ML-DFT-HSE06 predicts that Gd$_2$SnO$_2$S$_3$(112) [Pnma, No. 62] (from the bulk band edges) has an ionisation energy of 6.28 eV.
ML-DFT-r2SCAN predicts that a neutral missing Mn atom in MnSiAl$_2$ [I4/mmm, No. 139] (Mn-rich) has a formation energy of 1.38 eV.
ML-DFT-r2SCAN predicts that Ag$_3$Au$_2$Si [R32, No. 155] has a formation energy from the elements of 0.06 eV atom⁻¹.
ML-r2SCAN+U+rVV10 predicts that LiMn(HPO$_4$)$_2$ [P2$_1$2$_1$2, No. 18] has an estimated band gap of 1.58 eV.
ML-r2SCAN with HSE06 band edges gives Ba-site Ti in BaLa$_2$O$_4$ [Pnma, No. 62] (at the chemical potential limit most favorable to the defect) (remark: further charges may be stable) a formation energy for E$_F$ in the middle of the band gap of 0.06 eV.
ML-r2SCAN with HSE06 band edges gives N-site S in Sr$_3$AlN$_3$ [C2/c, No. 15] (remark: further charges may be stable) a (0/+1) defect level above the top of the valence band of 2.54 eV.
ML-DFT-HSE06 gives SrMgRuO4 [I4mm] an estimated band gap of 0.04 eV.
ML-DFT-r2SCAN predicts that a single bismuth impurity atom in Sn [I4$_1$/amd, No. 141] has an enthalpy of solution from the pure element of 0.23 eV.
ML-r2SCAN+rVV10 with HSE06 band edges predicts that a film of Al(100) on ZrOS(100) (remark: this method failed a lab check) has an n-SBH of 0.71 eV.
ML-DFT-r2SCAN gives LaNbGe [I4/mmm, No. 139] (remark: without LO-TO splitting) a highest-frequency Γ mode without LO–TO splitting of 221 cm-1.
ML-r2SCAN+rVV10 gives ZnBe$_2$O$_3$(110) [Cmc2$_1$, No. 36] an ionisation energy of 6.85 eV.
ML-r2SCAN+rVV10 with HSE06 band edges predicts that Ca vacancy in Ca2Cd3TeS4 [I-4m2] (in the growth that favours it most) (remark: further charges may be stable) has a formation energy for E$_F$ in the middle of the band gap of 1.14 eV.
ML-r2SCAN with HSE06 band edges predicts that interstitial H in SrInSF [P4/nmm] (remark: further charges may be stable) has a (−1/0) defect level above the top of the valence band of 0.83 eV.
ML-DFT-r2SCAN predicts that bcc Co(110) has a specific surface energy of 2.59 J m⁻².
ML-DFT-HSE06 gives O-site F in Sr$_2$ZnO$_3$ [Pnma, No. 62] (remark: further charges may be stable) a (0/+1) defect level above the top of the valence band of 4.29 eV.
ML-r2SCAN with HSE06 band edges predicts that a missing O atom in SrB$_4$O$_7$ [Pmn2$_1$, No. 31] (remark: further charges may be stable) has a (−1/0) defect level above the top of the valence band of 6.47 eV.
ML-r2SCAN+rVV10 gives Fm-3m PbS(110) on P21/m Pt6Si5(001) (remark: this method failed a lab check) a work of separation per unit area of 1.51 J m⁻².
ML-DFT-r2SCAN predicts that amorphous La$_2$O$_3$-doped SiO$_2$ (4.7 mol% La$_2$O$_3$) (remark: a learned potential made the glass) has a ΔE$_{form}$ of -2.99 eV atom⁻¹.
ML-r2SCAN with hybrid band edges gives Ba$_{0.7}$Si$_{0.3}$O$_{1.3}$ on top of single-layer MoS$_2$ (remark: a learned potential made the glass; this method failed a lab check) a band offset CBM(insulator) − CBM(semiconductor) of 3.50 eV.
ML-r2SCAN+rVV10 gives an AlInP$_2$(112) [zincblende (110)]/MgH$_2$(110) stack (remark: this method failed a lab check) a work of separation per unit area of 0.95 J m⁻².
ML-r2SCAN with HSE06 band edges predicts that Hf-site Nb in Li$_4$HfO$_4$ [Cmcm, No. 63] (remark: further charges may be stable) has a (−1/0) defect level above the top of the valence band of 5.59 eV.
ML-DFT-r2SCAN gives BaSnSi2O7 [C2] a formation energy from the elements of -2.79 eV atom⁻¹.
ML-r2SCAN+rVV10 predicts that Cs$_2$RbTlCl$_4$ [P2/m, No. 10] (remark: without LO-TO splitting) has a highest-frequency Γ mode without LO–TO splitting of 169 cm-1.
ML-DFT-r2SCAN predicts that ZrOsZn(100) [Amm2, No. 38] has a CO adsorption energy (r2SCAN) of -2.20 eV.